Ta2PI6Br3O3 in R3m was studied in ML-hybrid DFT (HSE06), where its predicted bandgap equals 1.62 eV.
ZrMn2P2 in I4/mmm was studied in ML-DFT (r2SCAN), where its shear modulus equals 83 GPa.
Within ML-r²SCAN with HSE06's shift, TaHfZrOx glass (Ta:Hf:Zr = 46:42:12) (remark: a learned potential made the glass; this method failed a lab check) is found to have a predicted Tauc bandgap Eg of 4.83 eV.
The (11-20) surface of Zr4SnB2N2 in P63mc was studied in ML-DFT (r2SCAN), where its work function Φ equals 3.30 eV.
Within ML-hybrid DFT (HSE06), the (001) facet of CaGeO3 in Cmcm (from the bulk band edges) is found to have an ionization energy of 7.10 eV.
The barium–tellurium anti-site defect pair in Ba3Te2O7 in Fmm2 (charge: 0) was studied in ML-DFT (r2SCAN), where its close anti-site pair energy equals 2.85 eV.
amorphous Au33Al29Si24Y14 oxide was studied in ML-r²SCAN with HSE06's shift (remark: a learned potential made the glass; this method failed a lab check), where its predicted Tauc bandgap Eg equals 3.99 eV.
Within ML-DFT (r2SCAN), the (100) facet of Ag2GeO3 in P-1 is found to have an ionization energy of 5.79 eV.
As–Te–Se glass (27 at.% As, 48 at.% Te and 25 at.% Se) was studied in ML-r²SCAN with HSE06's shift (remark: a learned potential made the glass; this method failed a lab check), where its predicted Tauc bandgap Eg equals 0.82 eV.
Interstitial H (H_i) in Ca3Gd4O9 in Cmm2 was studied in an ML model of the study of a defect (r²SCAN, against HSE06's band edges) (remark: further charges may be stable), where its ΔEf of the defect at midgap under optimal growth conditions for its formation equals 0.56 eV.
ZnY2Ag6 in I4/mmm was studied in ML-DFT (r2SCAN), where its ωp equals 4.65 eV.
Within ML-r²SCAN with HSE06 band edges, S on N's site in Ba3P6O6N8 in P-3 (remark: further charges may be stable) is found to have a (0/+1) CTL above the VBM of 3.79 eV.
Na4Cu9Sb8Pt3 in C222_1 was studied in ML-DFT (r2SCAN), where its bulk modulus B0 equals 77 GPa.
the InxGa1−xAs (x = 0.6875)/AlAs1−xPx (x = 0.4375) heterojunction grown on InAs(001) was studied in ML-HSE06 with spin–orbit coupling (remark: this method failed a lab check), where its valence band step from AlAs0.5625P0.4375 to In0.6875Ga0.3125As equals 0.33 eV.
NaKY2S4 in Imma was studied in ML-DFT (r2SCAN), where its hole effective mass mh* equals 1.05 m_e.
Within ML-DFT (r2SCAN), TaCr7Ga8Si8 in Cmcm is found to have an E_form of -0.12 eV/atom.